Output of a DFT surrogate for possibly hypothetical materials (not calculations).

According to ML-r²SCAN+rVV10, BL V2Te3 (remark: this method failed a lab check) has a separation work of 0.34 J/m².
According to ML-r²SCAN+rVV10, BL InTe (remark: this method failed a lab check) has a separation work of 0.23 J/m².
At the ML-r²SCAN+rVV10 level, BL BaAgP2Se6 (remark: this method failed a lab check) shows a separation work of 0.27 J/m².
According to ML-r²SCAN+rVV10, BL Mo3S4 (remark: this method failed a lab check) has a separation work of 0.38 J/m².
At the ML-r²SCAN+rVV10 level, bilayer MoLi2Se4 (remark: this method failed a lab check) shows a separation work of 0.23 J/m².
At the ML-r²SCAN+rVV10 level, BL Nb3I8 (remark: this method failed a lab check) shows a separation work of 0.25 J/m².
According to ML-r²SCAN+rVV10, bilayer TeS (remark: this method failed a lab check) has a separation work of 0.33 J/m².
At the ML-r²SCAN+rVV10 level, bilayer PdSO3 (remark: this method failed a lab check) shows a separation work of 0.31 J/m².